According to ML-DFT-r2SCAN, Al4TiSc3Zr3ErO20 in P21/c has a shear elastic modulus of 97 GPa. According to ML-r²SCAN and r²SCAN+rVV10, thorium nitride iodide in R-3c has a low-frequency dielectric constant of 14.0. At the ML-r²SCAN+rVV10 level, InNa3Sb2 in Ibam shows an E_f of -0.47 eV/atom. At the ML-r²SCAN+rVV10 level, bilayer Li2WS4 (remark: this method failed a lab check) shows a work of separation of 0.179 J/m^2. At the ML-DFT-r2SCAN level, a (211)-oriented InSn3 surface in Pm-3n shows a DFT-r2SCAN CO adsorption energy of -0.32 eV. At the ML-RPBE level, a (001)-oriented CuLiN surface in Pmma shows an E_ad of H using RPBE of -0.17 eV. At the ML-DFT-r2SCAN level, a-ZrO2 covered by MnSb (remark: a learned potential made the glass; this method failed a lab check) shows an effective gate work function φ_m,eff of 4.60 eV. At the ML-HSE06 with spin–orbit coupling level, InP/Al0.1875Ga0.8125Sb on Al0.1875Ga0.8125Sb(001) (remark: this method failed a lab check) shows a valence band discontinuity ΔE_v (positive if higher in InP) of -0.72 eV. At the ML-DFT-r2SCAN level, Y3F2Sc in P4/mmm shows a Drude plasma frequency of 2.54 eV. According to ML-DFT-HSE06, Sc2LiHO3 in Immm has an optical dielectric constant of 4.05. According to ML-r²SCAN+rVV10, the Ru(0001)/orthorhombic BiVO4(010) interface (remark: this method failed a lab check) has a work of separation of 1.39 J/m^2. According to ML-DFT-r2SCAN, nitrogen in copper at 450 K has a Gibbs free energy of grain boundary segregation of -0.66 eV. At the ML-r²SCAN with HSE06's shift level, melt-quenched amorphous Si30.8Al3O66.2 (remark: a learned potential made the glass; this method failed a lab check) shows an estimated Tauc-plot optical bandgap of 7.53 eV. At the ML-r²SCAN+rVV10 level, GeSi2Se6 in I-42d shows an E_f of -0.42 eV/atom. According to ML-DFT-r2SCAN, yttrium orthovanadate in P6422 has a valence-band hole effective mass of 4.4 mₑ. According to ML-DFT-r2SCAN, LaAuAgSi2 in I-4m2 has an E_f of -0.61 eV/atom. At the ML-HSE06 with spin–orbit coupling level, a GaSb/In0.6875Ga0.3125As0.25P0.75 heterostructure, coherently strained to (001)-oriented InP (remark: this method failed a lab check) shows a conduction band discontinuity ΔE_c (positive if higher in In0.6875Ga0.3125As0.25P0.75) of -0.59 eV. At the ML-DFT-r2SCAN level, the (0001) surface of CaPd5C3 in P3 shows a γ_surf of 1.23 J/m^2. At the ML-r²SCAN+rVV10 with HSE06 band edges level, AlB2-type YSi2(10-10) deposited on ZnGeAs2(101) (remark: this method failed a lab check) shows a Schottky barrier to the conduction band of 0.65 eV. At the ML-r²SCAN+rVV10 level, the ThSe2(101)/cubic C(110) interface (remark: this method failed a lab check) shows a work of separation of 1.28 J/m^2. At the ML-r²SCAN+rVV10 level, Cu11Zn11Hf3La in P63/mmc shows an E_f of -0.20 eV/atom. According to ML-r²SCAN+rVV10 with HSE06 band edges, Cu3Ge(100) deposited on KZnF3(100) (remark: this method failed a lab check) has a Schottky barrier to the conduction band of 2.95 eV. According to ML-DFT-r2SCAN, Zr3YLa2K3O12 in P21/m has a valence-band hole effective mass of 4.5 mₑ. According to ML-r²SCAN+rVV10 with HSE06 band edges, the ZrTe2/ML PtSe2 contact (remark: this method failed a lab check) has a Schottky barrier to the conduction band of 0.90 eV.